RbLuZnSe3 (space group Cmcm) by ML-r²SCAN+rVV10 => m*_DOS,h 1.13 mₑ
Ba2NiO2F2 (space group I4/mmm) by ML-r2SCAN => m*_DOS,h 2.95 mₑ
C14H14BrN (space group P-1) by ML-r²SCAN+rVV10 => m*_DOS,h 8.8 mₑ
Hf8Ni7NF43 (space group Pnma) by ML-r2SCAN => m*_DOS,h 15.2 mₑ
potassium lithium neptunium telluride K2Li2NpTe4 (space group Pmmn) by ML-r²SCAN+rVV10 => m*_DOS,h 2.04 mₑ
Mn7H3Cl2NO4 (space group P-1) by ML-r²SCAN+rVV10 => m*_DOS,h 7.1 mₑ
gallium vanadium molybdenum sulfide GaVMo3S8 (space group R3m) by ML-r2SCAN => m*_DOS,h 5.9 mₑ
C9Ni8IN3O (space group P-1) by ML-r²SCAN+rVV10 => m*_DOS,h 3.89 mₑ